Estimates, from a fitted model

Table. ML-estimated volume per atom [Å³].
InO12PrW3: 14.68
C₈H₉ClO₀.₅Se₀.₅S: 11.41
As₂CoO₉Sr₃: 13.69
TbTiNbO₆: 12.17
Gd3Ge4Ru4: 18.25
AlBi₂O₂BrCl₄: 23.0
CdGe₃: 21.5
Nd(InO₂)₃: 13.51
K₂HfSi₃O₉: 14.13
Pna21 Li2CuH4Se4: 17.41
CoRuIn: 15.02
Ni₂VO₃(PO₄): 11.01
SGe3: 21.1
Sr₂HgN: 25.6
CaSb₃: 29.0
La₂W₂N₃: 15.75
Sc₂FeO₄: 11.89
CuVK6NO5: 19.11
monoclinic LiCuPO₄ (P2₁/c, No. 14): 10.40
CsBaSmS₃: 31.3
AlH₅CI₃N₂: 20.1
K₂MgCoC₆As₆: 23.2
NaInH2CS5: 20.5
CaOsO₃: 11.48